Calculated results with some random noise added

Formula & System & Method & Result \\
\hline
fluorite CaF$_{2}$ & Na$_{\mathrm{Ca}}$–H$_{\mathrm{i}}$ complex & approximate HSE06 & transition level above valence band (+1/0) 0.84 eV \\
bixbyite Y$_{2}$O$_{3}$ & H hopping between interstitial positions, q = +1 & approximate r2SCAN & migration barrier (in all three dimensions) 1.15 eV \\